Machine-learning estimates, not calculations

Calculations on a MgCu₂ (110) [Fd3̄m]/Ni₂Si (100) [Pnma] junction with ML-predicted r2SCAN+rVV10 yield a work of separation of 3.6 J/m².

Calculations on a CoF₂ (110) [P4₂/mnm]/TmNiSb (100) [F4̄3m] junction with ML-predicted r2SCAN+rVV10 yield a work of separation of 1.4 J/m².

With ML-predicted r2SCAN+rVV10, we obtain for C2/m NbSb2(10-1) on R-3m MoB2(01-12) a work of separation of 2 J/m².

Calculations on Li (110) on a HfSi₂ (101) substrate with ML-predicted r2SCAN+rVV10 (remark: this method has passed no lab check, and failed one on pairs that react) yield a work of separation of 2 J/m².

With ML-predicted r2SCAN+rVV10, we obtain for a Ti₂AlN (0001) [P6₃/mmc]/W (100) [Im3̄m] junction a work of separation of 5 J/m².

Calculations on a NbIr₃ (110) [Pm3̄m]/YScO₃ (110) [Pnma] junction with ML-predicted r2SCAN+rVV10 (remark: this method failed a lab check: work of separation) yield a work of separation of 1.9 J/m².

Calculations on Cmcm HfTe5(010) on P21/c BaO2H2(001) with ML-predicted r2SCAN+rVV10 (remark: this method failed a lab check: work of separation) yield a work of separation of 0.3 J/m².

Calculations on a Nb (110) [Im3̄m]/LaZn (100) [Pm3̄m] junction with ML-predicted r2SCAN+rVV10 yield a work of separation of 3.1 J/m².

With ML-predicted r2SCAN+rVV10, we obtain for an InTe (100) [Fm3̄m]/CoGa₃ (001) [P4₂/mnm] junction a work of separation of 1.4 J/m².

Calculations on an YP (100) [Fm3̄m]/TbZn (100) [Pm3̄m] junction with ML-predicted r2SCAN+rVV10 yield a work of separation of 1.9 J/m².

Calculations on C2/m Hf2Te(001) on Pm-3m SrTiO3(100) with ML-predicted r2SCAN+rVV10 (remark: this method failed a lab check: work of separation) yield a work of separation of 1.5 J/m².

With ML-predicted r2SCAN+rVV10, we obtain for P-3m1 ZrTe2(0001) on P63/mmc Zr(0001) a work of separation of 1.9 J/m².

With ML-predicted r2SCAN+rVV10, we obtain for a Zr₃AlN (010) [Cmcm]/CoB (001) [Pnma] junction a work of separation of 4.6 J/m².

Calculations on a V₃Ge (100) [Pm3̄n]/Co (100) [Fm3̄m] junction with ML-predicted r2SCAN+rVV10 yield a work of separation of 4.8 J/m².

With ML-predicted r2SCAN+rVV10, we obtain for a ZrSi (001) [Cmcm]/MgMoN₂ (101̄0) [P6₃/mmc] junction (remark: this method failed a lab check: work of separation) a work of separation of 1.6 J/m².

Calculations on P63/mmc Mg(10-11) on Fm-3m K2Te(110) with ML-predicted r2SCAN+rVV10 (remark: this method failed a lab check: work of separation) yield a work of separation of 0.5 J/m².

Calculations on a PrOCl (001) [P4/nmm]/ScTaO₄ (110) [P2/c] junction with ML-predicted r2SCAN+rVV10 yield a work of separation of 0.4 J/m².

With ML-predicted r2SCAN+rVV10, we obtain for a NaLuS₂ (0001) [R3̄m]/Si (110) [Fd3̄m] junction a work of separation of 0.5 J/m².

With ML-predicted r2SCAN+rVV10, we obtain for Fddd TiSi2(010) on P63/mmc Cr2AlC(0001) a work of separation of 4.6 J/m².

Calculations on a LaS (100) [Fm3̄m]/LaTe (100) [Fm3̄m] junction with ML-predicted r2SCAN+rVV10 yield a work of separation of 0.7 J/m².

Calculations on I41/amd YSi2(101) on Pnma PtSi(100) with ML-predicted r2SCAN+rVV10 yield a work of separation of 2.5 J/m².

Calculations on a CoPt (001) [P4/mmm]/Ti₂AlN (101̄0) [P6₃/mmc] junction with ML-predicted r2SCAN+rVV10 yield a work of separation of 3.1 J/m².

With ML-predicted r2SCAN+rVV10, we obtain for Im-3m Ta(100) on Pm-3m TiIr3(110) a work of separation of 6 J/m².

With ML-predicted r2SCAN+rVV10, we obtain for Ir (111) on a TiC (001) substrate (remark: this method has passed no lab check, and failed one on pairs that react) a work of separation of 3.5 J/m².